# A fitted model's guesses

Q: What does ML-r²SCAN shifted to the HSE06 gap give for NaMnCO$_3$ in P1?
A: The refractive index at 589 nm is 1.77.

Q: What does ML-r²SCAN give for Ta$_3$FeB$_7$ in Cmcm?
A: The transverse sound speed is 4.35 km/s.

Task: estimate the ML-r²SCAN+rVV10 result for Rh$_2$Br$_3$ in C2/m.
Answer: vibrational free energy (50 K) 26.6 meV/atom

Q: What does ML-r²SCAN give for NaSrCaAu2 in P42/mnm?
A: The interband ε2 (0.75 eV) is 42.8.